# Output of a DFT surrogate for real and hypothetical materials

We ran ML-r2SCAN meta-GGA on AlN(0001) contacted by LaSi2 and found that its specific interface energy γi is 1.45 J/m2.